Estimated by a model fitted to DFT

LaZn(110) [Pm-3m] on SrGa4(112) [I4/mmm] by ML-estimated r²SCAN+rVV10 => work of separation 1.74 J/m²
YMg(110) [Pm-3m] on KMgF3(100) [Pm-3m] by ML-estimated r²SCAN+rVV10 (remark: this method failed a lab check: work of separation) => work of separation 0.61 J/m²
YGa2(10-11) [P6/mmm] on SmSI(0001) [R-3m] by ML-estimated r²SCAN+rVV10 (remark: this method failed a lab check: work of separation) => work of separation 0.47 J/m²
Fm-3m Pt(110) on P63/mcm Sc5Ge3(0001) by ML-estimated r²SCAN+rVV10 => work of separation 5.68 J/m²
I41/amd Sn(100) on F-43m TbNiSb(110) by ML-estimated r²SCAN+rVV10 (remark: this method failed a lab check: work of separation) => work of separation 1.46 J/m²
Ta(110) [Im-3m] on Cu2GeTe3(121) [Imm2] by ML-estimated r²SCAN+rVV10 => work of separation 2.79 J/m²
Pt2B(0001) [P63/mmc] on ZrSi2(001) [Cmcm] by ML-estimated r²SCAN+rVV10 => work of separation 3.74 J/m²
LaFeO3(100) [Pnma] on CaTiO3(001) [Pnma] by ML-estimated r²SCAN+rVV10 => work of separation 2.79 J/m²
BaMg2Sb2(0001) [P-3m1] on HfS2(0001) [P-3m1] by ML-estimated r²SCAN+rVV10 => work of separation 0.44 J/m²
Cu2SnTe3(101) [Imm2] on TaN(11-20) [P-6m2] by ML-estimated r²SCAN+rVV10 => work of separation 1.97 J/m²
CoAl(110) on BaO-ended BaSnO3(001) (cubic perovskite structure) by ML-estimated r²SCAN+rVV10 (remark: this method failed a lab check: a work of adhesion's change between two substrates) => work of separation 0.8 J/m²
Mn5Ge3(10-10) [P63/mcm] on Mo(110) [Im-3m] by ML-estimated r²SCAN+rVV10 => work of separation 3.73 J/m²
SrPd5(0001) [P6/mmm] on CoSn(20-21) [P6/mmm] by ML-estimated r²SCAN+rVV10 => work of separation 3.27 J/m²
Ti3AlC2(0001) [P63/mmc] on CaMg2Bi2(0001) [P-3m1] by ML-estimated r²SCAN+rVV10 (remark: this method failed a lab check: work of separation) => work of separation 2.12 J/m²
WSi2(001) [I4/mmm] on LiO(10-12) [P63/mmc] by ML-estimated r²SCAN+rVV10 (remark: this method failed a lab check: work of separation) => work of separation 6.55 J/m²
La2Si2O7(001) [P21/c] on Al2O3(100) [C2/m] by ML-estimated r²SCAN+rVV10 => work of separation 0.99 J/m²
AlGaAs2(100) [P-4m2] [zincblende (110)] on AgCl(100) [Fm-3m] by ML-estimated r²SCAN+rVV10 => work of separation 1.1 J/m²
PdCoO2(01-12) [R-3m] on Lu(10-11) [P63/mmc] by ML-estimated r²SCAN+rVV10 => work of separation 4.38 J/m²
Ag(111) [Fm-3m] on BaZnO2(0001) [P3121] by ML-estimated r²SCAN+rVV10 (remark: this method failed a lab check: work of separation) => work of separation 0.72 J/m²
P4/mbm YB4(001) on F-43m BN(100) by ML-estimated r²SCAN+rVV10 (remark: this method failed a lab check: work of separation) => work of separation 3.77 J/m²
LaBi(100) [Fm-3m] on KAs(001) [P212121] by ML-estimated r²SCAN+rVV10 (remark: this method failed a lab check: work of separation) => work of separation 0.41 J/m²
C2/m Ga2O3(100) on P63/mmc YCuO2(11-22) by ML-estimated r²SCAN+rVV10 => work of separation 1.11 J/m²
P213 PtAl(100) on R-3m Ti5Al2C3(0001) by ML-estimated r²SCAN+rVV10 => work of separation 3.99 J/m²
MoP(10-11) [P-6m2] on Tc(0001) [P63/mmc] by ML-estimated r²SCAN+rVV10 => work of separation 4.44 J/m²